Estimates, from a fitted model

# ML-estimated H_V [GPa]
Co1.33Cr0.67FeGe: 6.5
TmAgNi4: 4.82
CaO2: 4.56
Ca7P2H8O16: 3.08
CeBRu3: 7.5
CoNbGe: 9.4
Co4PrGe3: 8.1
LuSi3: 6.3
Co13La3B2: 5.7
Mn2.66Rh4.4Se0.6B2 [P4/mbm]: 6.7
Mn4Fe: 5.7
YbBa3BO6: 6.6
CCo0.11Ta0.89: 23.3
NdTlTe2: 1.32
CdLa2Ge2: 3.88
Pr2MgZrO6: 9.9